Surrogate-model predictions

Compound & Functional & Remark & Work of separation [J m-2] \\
\hline
cubic ZrC (100)/hexagonal NbSi2 (10-11) interface & ML-r²SCAN+rVV10 & - & 2.55 \\
Sr (111) deposited on YAlO3 (010) (orthorhombic perovskite structure) & ML-r²SCAN+rVV10 & this method failed a lab check: a work of adhesion's change between two substrates & 2.39 \\
α-Ga (100)/orthorhombic AgCuS (001) interface & ML-r²SCAN+rVV10 & this method failed a lab check: work of separation & 1.51 \\
fcc Au (110)/cubic CsPbCl3 (100) interface & ML-r²SCAN+rVV10 & this method failed a lab check: work of separation & 0.69 \\
pyrite-type PdSb2 (110)/half-Heusler YNiSb (110) interface & ML-r²SCAN+rVV10 & this method failed a lab check: work of separation & 2.03 \\
bcc Mo (110)/orthorhombic Co2Si (100) interface & ML-r²SCAN+rVV10 & - & 5.19 \\
cubic CoAl2O4 (100)/cubic IrP3 (100) interface & ML-r²SCAN+rVV10 & - & 1.85 \\
CsCl-type LiTl (111)/hexagonal Ti2InN (0001) interface & ML-r²SCAN+rVV10 & - & 2.68 \\
antiperovskite Ti3InN (100)/cubic CaSe (100) interface & ML-r²SCAN+rVV10 & this method failed a lab check: work of separation & 1.31 \\
hexagonal SrPd5 (0001)/hexagonal Mg (10-10) interface & ML-r²SCAN+rVV10 & - & 3.86 \\
cubic GaAs (110)/cubic GaP (100) interface & ML-r²SCAN+rVV10 & - & 0.84 \\
P42/mnm IrO2(110) on I-42m V3S(110) & ML-r²SCAN+rVV10 & - & 4.21 \\
rhombohedral MoB2 (01-12)/L10 NbIr (110) interface & ML-r²SCAN+rVV10 & - & 4.72 \\
Zn(0001) on Ca-ended CaZrO3(010) (orthorhombic perovskite structure) & ML-r²SCAN+rVV10 & this method failed a lab check: a work of adhesion's change between two substrates & 0.85 \\
P3121 GaPO4(0001) on R-3c IrF3(0001) & ML-r²SCAN+rVV10 & - & 1.95 \\
tetragonal FeNi (001)/tetragonal BaWO4 (001) interface & ML-r²SCAN+rVV10 & this method failed a lab check: work of separation & 1.12 \\
R-3m HgIn(01-12) on P-31m CdAs2O6(10-10) & ML-r²SCAN+rVV10 & this method failed a lab check: work of separation & 1.42 \\
cubic Ir (111)/hexagonal InN (0001)B interface & ML-r²SCAN+rVV10 & this method failed a lab check: work of separation & 2.99 \\
Fm-3m MnS(100) on I41/a SrMoO4(112) & ML-r²SCAN+rVV10 & - & 0.79 \\
Li (110) deposited on Sr-ended SrMoO3 (001) (cubic perovskite structure) & ML-r²SCAN+rVV10 & this method has passed no lab check, and failed one on pairs that react & 1.06 \\
tetragonal PdHg (101)/rhombohedral TlSbTe2 (11-20) interface & ML-r²SCAN+rVV10 & this method failed a lab check: work of separation & 0.92 \\
cubic LaRh2 (110)/cubic Cu3NbSe4 (100) interface & ML-r²SCAN+rVV10 & this method failed a lab check: work of separation & 1.79 \\
Pb (111) deposited on PbF2 (111) (fluorite structure) & ML-r²SCAN+rVV10 & this method failed a lab check: a work of adhesion's change between two substrates & 0.41 \\
Fm-3m HoTe(100) on P63/mcm Y5Ge3(10-10) & ML-r²SCAN+rVV10 & - & 1.51 \\